Surrogate-model predictions

Task: estimate the surrogate r2SCAN+rVV10 result for trigonal hafnium disulfide (0001)/trigonal silica(101̄0).
Answer: work of interfacial separation 0.8 J m-2

Task: estimate the surrogate r2SCAN+rVV10 result for tetragonal TaRu(101)/orthorhombic Na₂PtO₂(010) (remark: this method failed a lab check: work of separation).
Answer: work of interfacial separation 3.4 J m-2

Task: estimate the surrogate r2SCAN+rVV10 result for CsCl-type TiTc(110)/trigonal silica(101̄0) (remark: this method failed a lab check: work of separation).
Answer: work of interfacial separation 3.3 J m-2

Task: estimate the surrogate r2SCAN+rVV10 result for monoclinic Ag₂ZnSiO₄(010)/tetragonal zinc fluoride (101).
Answer: work of interfacial separation 0.8 J m-2

Q: What does surrogate r2SCAN+rVV10 give for tetragonal bismuth oxyselenide (112)/orthorhombic indium phosphate (010)?
A: The work of interfacial separation is 1.3 J m-2.

Task: estimate the surrogate r2SCAN+rVV10 result for tetragonal Cu₂CdSiTe₄(103)/tetragonal InGaSb₂(100) [zincblende (110)].
Answer: work of interfacial separation 0.6 J m-2

Task: estimate the surrogate r2SCAN+rVV10 result for 1:2 ordered perovskite barium magnesium niobate (011̄1)/chalcopyrite magnesium germanium arsenide (001).
Answer: work of interfacial separation 1.1 J m-2

Task: estimate the surrogate r2SCAN+rVV10 result for trigonal InSiTe₃(0001)/trigonal magnesium chloride (0001).
Answer: work of interfacial separation 0.2 J m-2